Estimates from a network trained on simulations for real and hypothetical materials (not first-principles results).

[ML-r2SCAN] (510) Fe7Sn3 surface [C2/m, no. 12]: E_surf = 1.19 J/m^2